Machine-learned estimates follow: all values approximate what the named method would give, and none is a calculation or measurement. Some random noise has been added.

If you need the binding energy (drop in energy from two distant neutral defects to one neutral pair) for orthorhombic Si2N2O containing an interstitial Sc atom and one As atom in place of a host N atom as nearest neighbours, ML-predicted HSE06 gives about 0.6 eV.
The ML-predicted HSE06 number for the complex binding energy (sum of the two neutral formation energies minus that of the neutral pair) of an interstitial N atom as a nearest neighbour of an extra Nb atom between lattice sites in bulk 2H-MoS2 is 3.1 eV.
Density functional theory with ML-predicted HSE06 puts the binding energy (cost of moving the two defects far apart, all species neutral) for a pair of adjacent defects in GaN comprising the Ba_Ga substitutional defect and Sb substituting for N at 0.30 eV.
Our ML-predicted HSE06 estimate of the neutral-pair binding energy (positive when the pair is more stable than its separate neutral parts) for a pair of adjacent defects in litharge-type SnO comprising the B-on-Sn substitution and an extra Fe atom between lattice sites is about -0.1 eV.
With exchange and correlation described by ML-predicted HSE06, the pair binding strength (energy by which the neutral pair lies below its separate neutral constituents) for the nearest-neighbour pair of Mn on the Ga sublattice and one Re atom in place of a host Ga atom in Ga2O3 (C2/m) is 0.7 eV.
For a vacancy on the Si sublattice and Li at a site normally held by Si side by side in SiC (F-43m), the neutral complex binding energy expected from ML-predicted HSE06 is 2.85 eV.
System: ZrO2 containing Sr substituting for Zr and a single vanadium atom replacing Zr as nearest neighbours; functional: ML-predicted HSE06; neutral-pair binding energy: 4.71 eV.
For Mg at a site normally held by W and Nb at a site normally held by W in adjacent positions in the WSe2 (P63/mmc) lattice, ML-predicted HSE06 gives the neutral-pair binding energy (positive when the pair is more stable than its separate neutral parts) as about 0.5 eV.
Method: ML-predicted HSE06; property: pair binding energy; structure: the nearest-neighbour configuration of the C-on-Se substitution and La at a site normally held by W in monolayer WSe2 (remark: all defects neutral); value: about 1.1 eV.
For reference, the ML-predicted HSE06 binding energy for As on the Ga sublattice next to substitutional S on the P site in GaP (remark: all defects neutral) is 1.0 eV.
